| Formula | Space group | Case | Theory | Surface energy σ [J m-2] |
|---|---|---|---|---|
| Ca6Hf9N16(111) | P-42m | - | ML-r2SCAN | 1.5 |
| C4FN9Nb12Re6(010) | Pnc2 | - | ML-r2SCAN | 1.7 |
| CNb2P MAX phase(20-21) | - | - | ML-PBEsol | 2.3 |
| Mg2HfGe2Se8 | C2/m | (11-1) surface | ML-r²SCAN+rVV10 | 0.4 |
| BF5Ni(011) | Pnma | - | ML-r²SCAN+U+rVV10 | 0.5 |
| Mg3Pt2Y(110) | Pmc21 | - | ML-r2SCAN | 1.1 |
| K4BaCd5Te8 | C2/m | (10-1) surface | ML-r²SCAN+rVV10 | 0.3 |
| Ca6HNSi2(100) | P21/c | - | ML-r2SCAN | 0.7 |
| SiO2 | I41/amd | (100) surface | ML-PBEsol | 1.0 |
| CdLi2S4Sn(100) | I-4 | - | ML-r2SCAN | 0.6 |
| Cr5GeRh6(011) | Immm | - | ML-LDA | 2.8 |
| Sn12H18C18N16O9(100) | C2/c | - | ML-r²SCAN+rVV10 | 0.2 |
| P2AgZn16 | Pna21 | (011) surface | ML-r2SCAN | 0.8 |
| Be5CuZr3(11-21) | P-62m | - | ML-r2SCAN | 2.2 |
| P4V6Zr(11-22) | P-6m2 | - | ML-r2SCAN | 2.0 |
| BiInS3(011) | Pm | - | ML-r2SCAN | 0.3 |
| SrMg2Lu6O12 | P-6 | (11-20) surface | ML-r2SCAN | 1.2 |
| BEr2RhSi2(134) | Fddd | - | ML-r²SCAN+rVV10 | 1.7 |
| Co10Ga5Mn4V(10-11) | R-3m | - | ML-r2SCAN | 2.4 |
| InAlF6 | R-3 | (10-11) surface | ML-r²SCAN+U | 1.0 |
| Li4Co3B3 | Im-3m | (332) surface | ML-r2SCAN | 1.1 |
| Ag3Sn(201) | Pmm2 | - | ML-r2SCAN | 0.7 |
| BaFe6Si4(11-20) | P-6m2 | - | ML-r2SCAN | 1.3 |
| BBa2IO3(0001) | P-3m1 | - | ML-r2SCAN | 0.2 |
| Hf4Mg7N10 | P21212 | (001) surface | ML-r2SCAN | 1.3 |
| NiSi2(101) | F222 | - | ML-r2SCAN | 1.1 |
| RhTaV(001) | Imma | - | ML-r2SCAN | 2.8 |
| Cu19Ti16(010) | P1 | - | ML-r2SCAN | 2.0 |
| AgGeCl3 | R3c | (11-26) surface | ML-r²SCAN+rVV10 | 0.2 |
| CdO3Si(210) | Pnma | - | ML-r2SCAN | 0.8 |
| ordered In0.8Ga0.2Pb(110) | P4/m | - | ML-r2SCAN | 0.3 |
| Cu2SnY2(100) | Cmmm | - | ML-r2SCAN | 1.3 |